ML-RPBE predicts that the (311) surface of orthorhombic Au₂PtSc₅ (space group Pbam, No. 55) has an adsorption energy of H by RPBE of -0.90 eV.
ML-r2SCAN+rVV10 predicts that the (101) surface of ZrV2O4 (space group C2/m) has a surface energy of 1.40 J/m2.
ML-r2SCAN+rVV10 predicts that bilayer InOCl (remark: this method failed a lab check) has a work of separation of 0.211 J/m².
an ML model of a dielectric-dependent hybrid+SOC predicts that the BaZrₓHf₁₋ₓO₃ (x = 0.75)–SrₓPb₁₋ₓHfO₃ (x = 0.5) heterointerface, pseudomorphic on KNbO₃(001) (remark: this method failed a lab check) has an electron barrier from the first layer into the second of -0.27 eV.
ML-DFT-r2SCAN predicts that tetragonal Ca₂Ge₄Ni₃Pd (space group P-4m2, No. 115) has a predicted band gap of 0.00 eV.
ML-DFT-r2SCAN gives orthorhombic P₆Ta₅Ti₅ (space group Amm2, No. 38) a formation energy of -1.04 eV/atom.
ML-r2SCAN with hybrid band edges gives amorphous B0.9Si0.1O1.13N0.28 on InP (remark: a learned potential made the glass; this method failed a lab check) an electron barrier of 4.68 eV.
ML-DFT-r2SCAN gives orthorhombic Ag₂AuBaMg (space group Imm2, No. 44) a predicted band gap of 0.00 eV.